crystal, symmetry, theory, predicted band gap [eV]
Y5Sc3Se8, R-3m, ML-r2SCAN, 0.00
Y2Ru2Sn, P4/mmm, ML-r2SCAN, 0.00
Ca12PaP6BrO5, C2, ML-r2SCAN+rVV10, 1.67
Mg10Fe5Co9, Pn-3m, ML-r2SCAN, 0.00
MgEu3V4N12, Pm, ML-r2SCAN+U, 0.00
SrCa7La12Pd8, P3, ML-r2SCAN, 0.00
MoCd8Ba7Si16P32, I-4, ML-r2SCAN, 0.31
Ca6TeSe3S2, C2/m, ML-r2SCAN+rVV10, 2.03